Neural-network predictions for known or invented materials

1. Co2Ni2Cr in C2: ML-DFT (r2SCAN) formation energy 0.07 eV atom⁻¹
2. Y10Th5Cl4O20F6 in C2/m: ML-hybrid DFT (HSE06) formation energy -3.80 eV atom⁻¹